Machine-learning estimates for materials that may not exist

ML-r2SCAN meta-GGA predicts that SrV2Pd8 in C2/m has a unscreened plasma energy of free electrons of 2.33 eV. ML-r2SCAN meta-GGA predicts that LiBa3Ir2O9 in P21/c has a bulk over shear modulus of 2.10.